Surrogate-model predictions

Ca on Ga's site next to Se on O's site in beta-Ga2O3 (space group C2/m) was studied in ML-predicted DFT-HSE06 (remark: shallow levels aren't counted), where its transition level above valence band (+3/+1) equals 1.21 eV.

Cobalt-vacancy-assisted migration of cobalt-site phosphorus in fluorite-type CoSi2 was studied in ML-predicted DFT-r2SCAN, where its migration barrier equals 3.01 eV.

Interstitial indium diffusion in monoclinic HfO2 (q=+1) was studied in ML-predicted DFT-r2SCAN, where its migration barrier equals 2.2 eV.

Interstitial tantalum diffusion in fluorite-type CaF2 (q=+5) was studied in ML-estimated DFT-r2SCAN, where its migration barrier equals 3.34 eV.

Within estimated DFT-r2SCAN, interstitial molybdenum diffusion in zincblende ZnSe (q=+2) is found to have a migration barrier of 0.96 eV.

A pair made of cobalt in an interstitial position and substitutional carbon in diamond cubic Si (space group Fd-3m, cubic) was studied in ML-predicted DFT-HSE06, where its binding energy (positive if they attract) (C_Si(0) + Co_i(0) → C_Si–Co_i(0)) equals 0.08 eV.

A pair made of a native gallium interstitial and an oxygen substitutional on nitrogen in wurtzite GaN was studied in ML-DFT-HSE06, where its binding energy (positive if they attract) (Fermi level at the valence band's top) equals -1.9 eV.

Within surrogate DFT-HSE06, a pair made of a strontium substitutional on molybdenum and a silver substitutional on molybdenum in molybdenite (MoS2) (space group P63/mmc, hexagonal) is found to have a binding energy (positive if they attract) (Ag_Mo(-1) + Sr_Mo(-2) → Ag_Mo–Sr_Mo(-3)) of 0.12 eV.

Silicon-vacancy-assisted migration of silicon-site nickel in 4H-SiC (q=0) was studied in estimated DFT-HSE06, where its migration barrier equals 4.58 eV.

Zn on Y's site next to interstitial K in cubic Y2O3 (space group Ia-3) was studied in ML-predicted DFT-HSE06, where its binding energy (positive if they attract) (Zn_Y(-1) + K_i(+1) → Zn_Y–K_i(0)) equals 0.94 eV.

A pair made of a potassium substitutional on hafnium and a cadmium substitutional on hafnium in HfZrO4 (space group Pc, monoclinic) (an ordered alloy) was studied in ML-predicted DFT-HSE06 (remark: shallow levels aren't counted), where its transition level above valence band (-1/-2) equals 1.38 eV.

Hf migration by the interstitial mechanism in YOF (space group R-3m) (rhombohedral, charge +2) was studied in ML-estimated DFT-r2SCAN, where its migration barrier equals 2.13 eV.

Within estimated DFT-HSE06, a pair made of potassium in an interstitial position and beryllium in an interstitial position in zincblende SiGe (an ordered alloy) is found to have a binding energy (positive if they attract) (Be_i(0) + K_i(+1) → Be_i–K_i(+1)) of 0.35 eV.

Indium-vacancy-assisted migration of indium-site potassium in bixbyite In2O3 (q=-5) was studied in surrogate DFT-r2SCAN, where its migration barrier equals 2.33 eV.

Within ML-predicted DFT-HSE06, a pair made of a native aluminum interstitial and a fluorine substitutional on oxygen in theta-Al2O3 is found to have a binding energy (positive if they attract) (F_O(+1) + Al_i(+1) → F_O–Al_i(+2)) of 0.66 eV.

Sn on Ga's site next to interstitial As in zinc-blende GaAs (space group F-43m) was studied in surrogate DFT-HSE06, where its binding energy (positive if they attract) (Sn_Ga(+1) + As_i(0) → Sn_Ga–As_i(+1)) equals 0.04 eV.